Estimated by a model fitted to DFT

Pt₂Si(112) (I4/mmm) on top of Pd(100) (Fm3̄m)
functional: ML-estimated r2SCAN+rVV10
work of separation per unit area: 3.66 J m-2

Cu₃Au(100) (Pm3̄m) on top of Mg(0001) (P6₃/mmc)
functional: ML-estimated r2SCAN+rVV10
work of separation per unit area: 2.55 J m-2

Sb(0001) (R3̄m) on top of Pd(100) (Fm3̄m)
functional: ML-estimated r2SCAN+rVV10
work of separation per unit area: 2.4 J m-2

TiSi(001) (Pnma) on top of Te₃SeO₈(001) (P1̄)
functional: ML-estimated r2SCAN+rVV10
remark: this method failed a lab check: work of separation
work of separation per unit area: 1.08 J m-2

Fm-3m Cu(100) on P-43m Cu3NbSe4(100)
functional: ML-estimated r2SCAN+rVV10
remark: this method failed a lab check: work of separation
work of separation per unit area: 1.11 J m-2

Ta(110) (Im3̄m) on top of AgYTe₂(101) (P4̄2₁m)
functional: ML-estimated r2SCAN+rVV10
remark: this method failed a lab check: work of separation
work of separation per unit area: 2.04 J m-2

MoP(101̄1) (P6̄m2) on top of Mo₂N(100) (I4₁/amd)
functional: ML-estimated r2SCAN+rVV10
work of separation per unit area: 3.64 J m-2

P6/mmm YSi2(11-20) on I4/mmm Ba2ZnN2(001)
functional: ML-estimated r2SCAN+rVV10
remark: this method failed a lab check: work of separation
work of separation per unit area: 0.96 J m-2